Machine-learning estimates, not calculations

At the ML-predicted r2SCAN+rVV10 level, Pm3̄m TbZn(100) covered by P4/mmm NbIr(110) shows a work of separation (WoS) of 3.9 J/m².
At the ML-predicted r2SCAN+rVV10 level, F4̄3m AlSb(111)B covered by Fddd TiGe₂(010) (remark: this method failed a lab check: work of separation) shows a work of separation (WoS) of 1.3 J/m².
At the ML-predicted r2SCAN+rVV10 level, Cmcm HfTe5(010) on I41/amd Sn(101) shows a work of separation (WoS) of 0.4 J/m².
According to ML-predicted r2SCAN+rVV10, Fm3̄m BaO(100) covered by F4̄3m CdTe(110) has a work of separation (WoS) of 0.4 J/m².
According to ML-predicted r2SCAN+rVV10, I4₁/a CaWO₄(101) covered by Pnma TcP₃(100) has a work of separation (WoS) of 0.4 J/m².
According to ML-predicted r2SCAN+rVV10, P31c Si₃N₄(101̄0) covered by Pm3̄m NdHg(100) (remark: this method failed a lab check: work of separation) has a work of separation (WoS) of 3.2 J/m².
According to ML-predicted r2SCAN+rVV10, Zn(0001) on a MoC(101̄1) substrate (remark: this method has passed no lab check, and failed one on pairs that react) has an interfacial cleavage energy of 2.5 J/m².
According to ML-predicted r2SCAN+rVV10, P6₃/mmc InGaO₃(101̄0) covered by P4/mmm CuAu(110) (remark: this method failed a lab check: work of separation) has a work of separation (WoS) of 1.3 J/m².
At the ML-predicted r2SCAN+rVV10 level, P2₁/c La₂SiO₅(100) covered by I4/m Ti₅Te₄(110) (remark: this method failed a lab check: work of separation) shows a work of separation (WoS) of 0.7 J/m².
At the ML-predicted r2SCAN+rVV10 level, P6₃/mmc Pm(0001) covered by I4/mmm ZrH₂(101) shows a work of separation (WoS) of 2 J/m².
According to ML-predicted r2SCAN+rVV10, Pnma Sr₂Sn(101) covered by I4/mmm Bi₂O₂Se(112) has a work of separation (WoS) of 2 J/m².
According to ML-predicted r2SCAN+rVV10, Ru(0001) on a Ta₂O₅(110) substrate (remark: this method failed a lab check: a work of adhesion's change between two substrates) has an interfacial cleavage energy of 1.5 J/m².
According to ML-predicted r2SCAN+rVV10, I4/mcm Ba₃SiO₅(110) covered by Fdd2 Au₂O₃(010) has a work of separation (WoS) of 2.3 J/m².
According to ML-predicted r2SCAN+rVV10, Fm3̄m PbF₂(111) covered by P3̄m1 ThCu₂P₂(0001) has a work of separation (WoS) of 0.8 J/m².
According to ML-predicted r2SCAN+rVV10, Be(0001) on a MoC(101̄0) substrate (remark: this method has passed no lab check, and failed one on pairs that react) has an interfacial cleavage energy of 4.5 J/m².
At the ML-predicted r2SCAN+rVV10 level, Fm3̄m KBr(100) covered by Fm3̄m CsF(100) shows a work of separation (WoS) of 0.2 J/m².
At the ML-predicted r2SCAN+rVV10 level, I4mm Pb₂ZrTiO₆(110) [perovskite (100)] covered by Pm3̄m NiAl(110) (remark: this method failed a lab check: work of separation) shows a work of separation (WoS) of 1.4 J/m².
At the ML-predicted r2SCAN+rVV10 level, Cc Cu₂SiS₃(010) covered by Fm3̄m Ni(100) (remark: this method failed a lab check: work of separation) shows a work of separation (WoS) of 2.8 J/m².
According to ML-predicted r2SCAN+rVV10, R-3m PdCoO2(0001) on P42/mnm TiO2(100) (remark: this method failed a lab check: work of separation) has a work of separation (WoS) of 1.7 J/m².
At the ML-predicted r2SCAN+rVV10 level, R3̄c InF₃(101̄4) covered by Pm3̄n Nb₃Sn(100) (remark: this method failed a lab check: work of separation) shows a work of separation (WoS) of 2.6 J/m².